# Output of a DFT surrogate (not simulated directly)

We ran ML-r²SCAN+rVV10 on La2Ga2As3P (space group C2) (at 300 K) and found that its isotopically pure lattice thermal conductivity is 1.90 W/(m K).
When P63/mmc Ti(10-11) on P4mm BaTiO3(110) is calculated with ML-r²SCAN+rVV10 with HSE06 band edges (remark: this method failed a lab check), the electron barrier is -0.03 eV.
When the FePd(100)/hexagonal NbN(10-10) interface is calculated with ML-r²SCAN+rVV10 (remark: this method failed a lab check), the work of separation is 2.82 J/m².
When amorphous Hf₀.₆₇Ti₀.₁₇La₀.₁₆Ox is calculated with ML-r²SCAN+rVV10 (remark: a learned potential made the glass), the density is 8.05 g/cm³.